cubic Ba2YSbO6 in #225, C-for-Sb substitution (C(Sb)), at the chemical potential limit most favorable to the defect
functional: ML-r²SCAN with HSE06 band edges
remark: further charges may be stable
formation energy with Fermi level in mid gap: 2.61 eV

orthorhombic ordered Sn0.25Ge0.75O2 in #71, B-for-Sn substitution (B(Sn)), at the chemical potential limit most favorable to the defect
functional: ML-r²SCAN with HSE06 band edges
remark: further charges may be stable
formation energy with Fermi level in mid gap: 1.58 eV